Machine-learning estimates, not calculations

According to ML-hybrid DFT (HSE06), Fe on Al's site next to Mn on Al's site in wurtzite AlN in P63mc (remark: shallow levels aren't counted) has a (2+/+) double donor level above the valence band of 0.48 eV.
According to ML-hybrid DFT (HSE06), the carbon–beryllium complex (C_{O}–Be_{Hf}) in monoclinic HfO2 has a pairing energy for Fermi energy at the conduction band edge (energy cost of separating the pair) of -0.96 eV.
At the surrogate hybrid DFT (HSE06) level, the tin–nitrogen complex (Sn_{Ti}–N_{O}) in anatase TiO2 in I4_1/amd shows a pairing energy for N_{O}^{-} + Sn_{Ti}^{0} → (N_{O}–Sn_{Ti})^{-} (energy cost of separating the pair) of 0.07 eV.
At the estimated hybrid DFT (HSE06) level, the vacancy–arsenic complex (V_{P}–As_{P}) in zinc-blende GaP in F-43m (remark: shallow levels aren't counted) shows a (+/-) transition level above the valence band of 1.11 eV.